ML estimates for real and hypothetical materials

When H6 I2 In1 Np1 (No. 2) is calculated with ML-r2SCAN+rVV10, the conduction-band effective mass is 3.6 mₑ.

We ran ML-r2SCAN+rVV10 on H2 I1 Rb1 Se1 (No. 51) and found that its conduction-band effective mass is 0.38 mₑ.

When As8 Au1 Ba1 S13 Y1 (No. 173) is calculated with ML-r²SCAN, the conduction-band effective mass is 1.34 mₑ.

We ran ML-r2SCAN+rVV10 on Al1 In1 Li2 S4 (No. 82) and found that its conduction-band effective mass is 0.42 mₑ.

When Ag3PbSc3O8 (C2/m) is calculated with ML-r²SCAN, the conduction-band effective mass is 0.66 mₑ.

When B₂As₂S₇·2H₂O (No. 14) is calculated with ML-r2SCAN+U, the conduction-band effective mass is 1.68 mₑ.

We ran ML-r²SCAN on Y₂(SO₄)₃ (yttrium(III) sulfate) (No. 167) and found that its conduction-band effective mass is 3.8 mₑ.

We ran ML-r²SCAN on Er1 F6 Li1 Rb2 (No. 4) and found that its conduction-band effective mass is 0.57 mₑ.

When Cl6 Fe1 Li1 Rb2 (No. 9) is calculated with ML-r2SCAN+U+rVV10, the conduction-band effective mass is 20.8 mₑ.

We ran ML-r2SCAN+rVV10 on C₁₂H₆N₁₈ORb₂ (No. 15) and found that its conduction-band effective mass is 15.4 mₑ.

When Cs2HgS2 (Pbam) is calculated with ML-r2SCAN+rVV10, the conduction-band effective mass is 0.65 mₑ.

We ran ML-r²SCAN on F14 Na5 Y3 (No. 128) and found that its conduction-band effective mass is 0.66 mₑ.